Machine-learning estimates for real and hypothetical materials (not first-principles results).

We ran ML-r2SCAN+rVV10 with HSE06 band edges on Ag substituting for Cd in monoclinic HgCd2Se3 [Cc, No. 9] (remark: further charges may be stable) and found that its transition level ε(+/0) measured from the VBM is 0.06 eV.
When In substituting for Se in triclinic CsSnSe3 [P-1, No. 2] is calculated with ML-HSE06 hybrid DFT (remark: further charges may be stable), the transition level ε(+/0) measured from the VBM is 1.39 eV.
We ran ML-HSE06 hybrid DFT on an O self-interstitial in monoclinic KBi(CO3)2 [C2/c, No. 15] (remark: further charges may be stable) and found that its transition level ε(+/0) measured from the VBM is 0.89 eV.
When a Cd self-interstitial in tetragonal cadmium oxyorthosilicate (Cd3SiO5) [P4/nmm, No. 129] is calculated with ML-HSE06 hybrid DFT (remark: further charges may be stable), the transition level ε(+/0) measured from the VBM is 2.51 eV.
We ran ML-r2SCAN with HSE06 band edges on Ti substituting for Al in cubic Ca3Al2Mo3O12 [Ia-3d, No. 230] (remark: further charges may be stable) and found that its transition level ε(+/0) measured from the VBM is 1.68 eV.
We ran ML-r2SCAN+rVV10 with HSE06 band edges on the Sb vacancy in orthorhombic Sr4Sb2O [Pmn21, No. 31] (remark: further charges may be stable) and found that its transition level ε(+/0) measured from the VBM is 1.56 eV.
When the N vacancy in orthorhombic Ca2InPN4 [Pmn21, No. 31] is calculated with ML-r2SCAN with HSE06 band edges (remark: further charges may be stable), the transition level ε(+/0) measured from the VBM is 1.82 eV.
We ran ML-HSE06 hybrid DFT on the As vacancy in monoclinic Ag2As2O7 [C2/m, No. 12] (remark: further charges may be stable) and found that its transition level ε(+/0) measured from the VBM is 0.84 eV.